A fitted model's guesses for known or invented materials.

We ran ML-r2SCAN+rVV10 on amorphous ZnO–WO3–SnO2 (81 mol% ZnO, 12 mol% WO3, 7 mol% SnO2) (remark: a learned potential made the glass) and found that its formation energy E_f is -1.72 eV per atom.
We ran ML-r2SCAN on Ir3Cu7Co3VO22 [#2] and found that its predicted electronic band gap is 0.00 eV.
We ran ML-HSE06 on Ca2V2O7 [P21/c] and found that its predicted electronic band gap is 5.02 eV.
We ran ML-r2SCAN on amorphous Al2O3–TeO2 (66.7 mol% Al2O3, 33.3 mol% TeO2) (remark: a learned potential made the glass) and found that its static dielectric constant is 10.3.